{"compound": "HfMgBe4S6O", "space_group": "P-1", "method": "ML-r²SCAN+rVV10", "volume [Å^3/atom]": 15.4}
{"compound": "Fe2W2O9", "space_group": "C2/m", "method": "ML-r²SCAN+U+rVV10", "saturation magnetization [T]": 0.001}